Likewise, Sr2Bi2WI2O7 possesses an ML-estimated band gap of 2.7 eV.